formula & symmetry & method & conduction-band effective mass [m_0] \\
\hline
BeIO2F3 & Pca21 & ML-r2SCAN & 3.0 \\